Estimates for ideal, clean interfaces

ML-estimated r2SCAN+rVV10 run on hexagonal ZrB2(11-20) on top of cubic SrMg(100) finished: work per unit area to separate the interface into two free surfaces = 2.63 J m⁻²
ML-estimated r2SCAN+rVV10 run on hexagonal TiB2(10-11) on top of monoclinic CuAl(11-2) finished: work per unit area to separate the interface into two free surfaces = 3.16 J m⁻²
ML-estimated r2SCAN+rVV10 run on hexagonal TaS2(0001) on top of SiO2(101) [P4_12_12] (remark: this method failed a lab check: work of separation) finished: work per unit area to separate the interface into two free surfaces = 1.02 J m⁻²
ML-estimated r2SCAN+rVV10 run on cubic RuAl(100) on top of hexagonal Cr2AlC(10-10) finished: work per unit area to separate the interface into two free surfaces = 3.64 J m⁻²
ML-estimated r2SCAN+rVV10 run on hexagonal TlInS2(10-12) on top of tetragonal Sr3Ti2O7(001) finished: work per unit area to separate the interface into two free surfaces = 0.51 J m⁻²
ML-estimated r2SCAN+rVV10 run on γ′-Cu3Al(021) on top of cubic ScSb(100) finished: work per unit area to separate the interface into two free surfaces = 1.74 J m⁻²
ML-estimated r2SCAN+rVV10 run on R32 Ni3S2(21-31) on P-6m2 TaN(10-11) finished: work per unit area to separate the interface into two free surfaces = 3.13 J m⁻²
ML-estimated r2SCAN+rVV10 run on tetragonal Mo5Si3(110) on top of tetragonal Nb5Se4(100) finished: work per unit area to separate the interface into two free surfaces = 1.47 J m⁻²
ML-estimated r2SCAN+rVV10 run on cubic LaNi2(100) on top of trigonal Ge2Sb2Te5(0001) (remark: this method failed a lab check: work of separation) finished: work per unit area to separate the interface into two free surfaces = 2.28 J m⁻²
ML-estimated r2SCAN+rVV10 run on Sc(0001) on Nb2C(01−12) (anti-CdI2 structure) (remark: this method has passed no lab check, and failed one on pairs that react) finished: reversible work per unit area to separate the interface into two free surfaces = 3.31 J m⁻²
ML-estimated r2SCAN+rVV10 run on Pm-3m ScF3(110) on F-43m ThNiSn(110) finished: work per unit area to separate the interface into two free surfaces = 1.05 J m⁻²
ML-estimated r2SCAN+rVV10 run on CsCl-type PrCd(111) on top of cubic SrHg(110) finished: work per unit area to separate the interface into two free surfaces = 1.4 J m⁻²
ML-estimated r2SCAN+rVV10 run on hexagonal Ba4Ta2O9(10-10) on top of rhombohedral CuInO2(11-20) finished: work per unit area to separate the interface into two free surfaces = 0.77 J m⁻²
ML-estimated r2SCAN+rVV10 run on TiSi2(021) [Cmcm] on top of cubic Dy2O3(110) (remark: this method failed a lab check: work of separation) finished: work per unit area to separate the interface into two free surfaces = 1.38 J m⁻²
ML-estimated r2SCAN+rVV10 run on orthorhombic GeSe(100) on top of monoclinic CaGa4O7(20-1) finished: work per unit area to separate the interface into two free surfaces = 0.97 J m⁻²
ML-estimated r2SCAN+rVV10 run on tetragonal TaO2(100) on top of tetragonal V3B2(100) finished: work per unit area to separate the interface into two free surfaces = 2.46 J m⁻²
ML-estimated r2SCAN+rVV10 run on fluorite-type PtIn2(111) on top of bcc Na(111) finished: work per unit area to separate the interface into two free surfaces = 1.18 J m⁻²
ML-estimated r2SCAN+rVV10 run on cubic LaNi2(111) on top of rhombohedral YOF(0001) (remark: this method failed a lab check: work of separation) finished: work per unit area to separate the interface into two free surfaces = 0.63 J m⁻²
ML-estimated r2SCAN+rVV10 run on CsCl-type NdZn(111) on top of fcc Cu(100) finished: work per unit area to separate the interface into two free surfaces = 2.65 J m⁻²
ML-estimated r2SCAN+rVV10 run on cubic TbHg(100) on top of chalcopyrite CuAlTe2(001) (remark: this method failed a lab check: work of separation) finished: work per unit area to separate the interface into two free surfaces = 2.06 J m⁻²
ML-estimated r2SCAN+rVV10 run on Pt(001)/YSi(010) stack (remark: this method has passed no lab check, and failed one on pairs that react) finished: reversible work per unit area to separate the interface into two free surfaces = 4.44 J m⁻²
ML-estimated r2SCAN+rVV10 run on hexagonal SrAg5(10-10) on top of tetragonal Pt3Ge(211) finished: work per unit area to separate the interface into two free surfaces = 2.68 J m⁻²
ML-estimated r2SCAN+rVV10 run on P-3m1 CaMg2As2(0001) on I41/amd CaCrO4(100) finished: work per unit area to separate the interface into two free surfaces = 1.01 J m⁻²
ML-estimated r2SCAN+rVV10 run on orthorhombic SiS2(010) on top of rhombohedral NaInS2(10-14) finished: work per unit area to separate the interface into two free surfaces = 0.28 J m⁻²
ML-estimated r2SCAN+rVV10 run on cubic LaRu2(110) on top of rhombohedral Sb(0001) finished: work per unit area to separate the interface into two free surfaces = 2.19 J m⁻²
ML-estimated r2SCAN+rVV10 run on hexagonal Ru(0001) on top of tetragonal TiGa3(001) finished: work per unit area to separate the interface into two free surfaces = 4.5 J m⁻²
ML-estimated r2SCAN+rVV10 run on cubic HoTl(111) on top of cubic PrB6(111) finished: work per unit area to separate the interface into two free surfaces = 1.98 J m⁻²
ML-estimated r2SCAN+rVV10 run on tetragonal LaOBr(001) on top of rhombohedral CuRhO2(01-12) finished: work per unit area to separate the interface into two free surfaces = 0.6 J m⁻²
ML-estimated r2SCAN+rVV10 run on hexagonal Zr5Si3(0001) on top of trigonal CaCd2As2(0001) (remark: this method failed a lab check: work of separation) finished: work per unit area to separate the interface into two free surfaces = 2.28 J m⁻²
ML-estimated r2SCAN+rVV10 run on rhombohedral RbErO2(0001) on top of cubic CsPbBr3(100) finished: work per unit area to separate the interface into two free surfaces = 0.29 J m⁻²
ML-estimated r2SCAN+rVV10 run on bcc W(110) on top of tetragonal TiAl3(101) finished: work per unit area to separate the interface into two free surfaces = 4.22 J m⁻²
ML-estimated r2SCAN+rVV10 run on fcc Au(111) on top of CdSb-type ZnAs(001) (remark: this method failed a lab check: work of separation) finished: work per unit area to separate the interface into two free surfaces = 1.26 J m⁻²